Estimated by a model fitted to DFT

formula & method & remark & work of separation [J/m²] \\
\hline
hexagonal BaAg5 (11-21) on top of tetragonal W5Si3 (101) & ML-predicted r2SCAN+rVV10 & - & 2.6 \\
hexagonal Ti2GaC (0001) on top of hexagonal PtSb (10-10) & ML-predicted r2SCAN+rVV10 & - & 3.4 \\
cubic Laves phase ZrW2 (111) on top of D8m V5Si3 (101) & ML-predicted r2SCAN+rVV10 & - & 5.5 \\
Ca (111)/TiO2-terminated cubic perovskite-structured SrTiO3 (001) stack & ML-predicted r2SCAN+rVV10 & this method failed a lab check: a work of adhesion's change between two substrates & 2.4 \\
Pm-3m YPd3(110) on R3c BiFeO3(11-20) & ML-predicted r2SCAN+rVV10 & this method failed a lab check: work of separation & 3.2 \\
bcc Nb (111) on top of tetragonal Na2HgO2 (110) & ML-predicted r2SCAN+rVV10 & this method failed a lab check: work of separation & 3.6 \\
tetragonal FeNi (001) on top of orthorhombic YAlO3 (100) & ML-predicted r2SCAN+rVV10 & this method failed a lab check: work of separation & 1.9 \\
Pm-3n Nb3Au(100) on C2/m ZnV2O6(001) & ML-predicted r2SCAN+rVV10 & this method failed a lab check: work of separation & 2.6 \\
CaFe2O4-type SrY2O4 (001) on top of orthorhombic Pb3O4 (100) & ML-predicted r2SCAN+rVV10 & - & 1.7 \\
Fm-3m Ac(110) on Pm-3m TiRe(100) & ML-predicted r2SCAN+rVV10 & - & 3.2 \\
cubic Mo3Si (100) on top of α-MoGe2 (101) & ML-predicted r2SCAN+rVV10 & - & 3.9 \\
hexagonal Re (0001) on top of B20 PdGa (110) & ML-predicted r2SCAN+rVV10 & - & 3.6 \\